The following values are all machine-learning estimates of the named functional's results, rather than calculations or measurements. Some random noise has been added.

According to ML-HSE06, the pair binding strength (energy by which the neutral pair lies below its separate neutral constituents) for Y on the C sublattice with a single vacancy as its nearest neighbour in C (Fd-3m) equals 8.8 eV.
The ML-HSE06 number for the defect binding energy (pair and separate parts all uncharged, positive means bound) of a complex of O substituting for As and Cd on the B sublattice at nearest-neighbour separation in BAs (F-43m) is 3.1 eV.
Within the ML-HSE06 approximation, the neutral-state binding energy for the 1NN complex of Ba on the W sublattice with As on the W sublattice in bulk 2H-WS2 takes the value 1.0 eV.
Applied to interstitial Ti in the interfacial region of ZrOs/Si(001) (remark: an idealized interface), ML-r2SCAN gives the interface segregation energy as -1.39 eV.
